Estimates for ideal, clean interfaces

We ran ML-estimated r2SCAN+rVV10 on NiAl(110) on top of Mo2N(101) (remark: this method has passed no lab check, and failed one on pairs that react) and found that its work of separation (WoS) is 3 J/m^2.
We ran ML-estimated r2SCAN+rVV10 on the MoSi2-type TaNi2(110)/orthorhombic Ta5B6(111) interface and found that its work of interfacial separation is 4.8 J/m^2.
When R-3 Pd20Te7(11-20) on R-3m RbLuSe2(10-14) is calculated with ML-estimated r2SCAN+rVV10 (remark: this method failed a lab check: work of separation), the work of interfacial separation is 0.9 J/m^2.
When Co(0001) on top of NbSi2(0001) is calculated with ML-estimated r2SCAN+rVV10 (remark: this method has passed no lab check, and failed one on pairs that react), the work of separation (WoS) is 4.3 J/m^2.
When the tetragonal SrHCl(001)/cubic SrTiO3(100) interface is calculated with ML-estimated r2SCAN+rVV10, the work of interfacial separation is 0.6 J/m^2.
When the tetragonal HfSiS(001)/defect chalcopyrite ZnIn2Se4(100) interface is calculated with ML-estimated r2SCAN+rVV10 (remark: this method failed a lab check: work of separation), the work of interfacial separation is 0.2 J/m^2.
We ran ML-estimated r2SCAN+rVV10 on the FeB-type ZrGe(010)/antiperovskite K3OI(100) interface (remark: this method failed a lab check: work of separation) and found that its work of interfacial separation is 1.8 J/m^2.
When the fcc Cu(100)/rhombohedral RbNdSe2(10-11) interface is calculated with ML-estimated r2SCAN+rVV10 (remark: this method failed a lab check: work of separation), the work of interfacial separation is 0.8 J/m^2.
When Pnma Co2Si(100) on Fm-3m KI(100) is calculated with ML-estimated r2SCAN+rVV10 (remark: this method failed a lab check: work of separation), the work of interfacial separation is 0.7 J/m^2.
When Pm-3m PrMg(100) on Pm-3m FeRh(100) is calculated with ML-estimated r2SCAN+rVV10, the work of interfacial separation is 3.1 J/m^2.
We ran ML-estimated r2SCAN+rVV10 on the cubic SrPd2(111)/cubic CoSi2(111) interface and found that its work of interfacial separation is 2.2 J/m^2.
When the orthorhombic GeF2(101)/rhombohedral KLaTe2(10-14) interface is calculated with ML-estimated r2SCAN+rVV10, the work of interfacial separation is 0.5 J/m^2.
We ran ML-estimated r2SCAN+rVV10 on P42/mnm GeO2(110) on Fm-3m CaSe(100) and found that its work of interfacial separation is 0.6 J/m^2.
When the NaCl-type ThGe(100)/cubic TiW(110) [bcc (110)] interface is calculated with ML-estimated r2SCAN+rVV10, the work of interfacial separation is 3.1 J/m^2.
When the fcc Au(111)/orthorhombic CsCuO(100) interface is calculated with ML-estimated r2SCAN+rVV10 (remark: this method failed a lab check: work of separation), the work of interfacial separation is 0.9 J/m^2.
We ran ML-estimated r2SCAN+rVV10 on the β-MoTe2(001)/orthorhombic TcP3(100) interface (remark: this method failed a lab check: work of separation) and found that its work of interfacial separation is 0.4 J/m^2.
We ran ML-estimated r2SCAN+rVV10 on the cubic Cs2PtCl6(100)/trigonal SiO2(01-11) interface and found that its work of interfacial separation is 0.2 J/m^2.
We ran ML-estimated r2SCAN+rVV10 on the fcc Pb(111)/AlB2-type YSi2(10-10) interface and found that its work of interfacial separation is 1.1 J/m^2.
When Al(111) on top of CaWO4(112) is calculated with ML-estimated r2SCAN+rVV10 (remark: this method failed a lab check: a work of adhesion's change between two substrates), the work of separation (WoS) is 0.6 J/m^2.
When the cubic LaMg2(100)/AuCu3-type TmIn3(110) interface is calculated with ML-estimated r2SCAN+rVV10, the work of interfacial separation is 2.1 J/m^2.
We ran ML-estimated r2SCAN+rVV10 on Cmcm Y3Ge4(001) on Pm-3m Ti3InN(100) and found that its work of interfacial separation is 2.6 J/m^2.
We ran ML-estimated r2SCAN+rVV10 on the rhombohedral Pd20Te7(11-20)/cubic Ca(111) interface and found that its work of interfacial separation is 2.6 J/m^2.
We ran ML-estimated r2SCAN+rVV10 on the tetragonal Hf5Te4(100)/hexagonal Re(10-11) interface and found that its work of interfacial separation is 2.5 J/m^2.
When P6/mmm BaAg5(0001) on P63/mmc MgMoN2(0001) is calculated with ML-estimated r2SCAN+rVV10 (remark: this method failed a lab check: work of separation), the work of interfacial separation is 2.1 J/m^2.